Neural-network predictions for materials that may not exist

formula, symmetry, case, method, remark, result
Ba2La3Cr3Ti2O15, "Cmmm, orthorhombic", -, ML-r²SCAN+U, -, hole effective mass mh* 6.7 mₑ
AgNaGa2O4(10-10), "P-6m2, hexagonal", -, ML-DFT (r2SCAN), -, surface energy σ 0.85 J m⁻²
Ag8Cu8Hg8Sn7OsSe32, "I-4, tetragonal", -, ML-r²SCAN+rVV10, -, bulk elastic modulus 58 GPa
TiCuSn(210), "Pnma, orthorhombic", -, ML-DFT (r2SCAN), -, work function Φ 4.41 eV
ErTaO4, I41/a, interstitial Br, "an ML model of the study of a defect (r²SCAN, against HSE06's band edges, with one trapped carrier's self-interaction removed)", further charges may be stable, defect formation energy at mid-gap under the most favorable growth conditions 6.21 eV
Sr3SnO4, "P4/mmm, tetragonal", -, ML-r²SCAN0, -, static dielectric constant 41.6
CsY2InSe4, R-3m, -, ML-DD-r²SCANH with spin-orbit coupling, -, predicted electronic band gap 2.08 eV
Sr3Ge2As4, "P21/c, monoclinic", -, ML-DFT (r2SCAN), -, r2SCAN-calculated ε_inf 9.6